Surrogate-model predictions

Crystal	System	Method	Activation energy for migration [eV]
SiC	O on interstitial sites in the +2 charge state, 3C	surrogate r2SCAN	3.56